Estimates from a network trained on simulations for known or invented materials:

[ML-r2SCAN] orthorhombic RhAlCa₂ in Amm2: maximum plasma frequency = 4.72 eV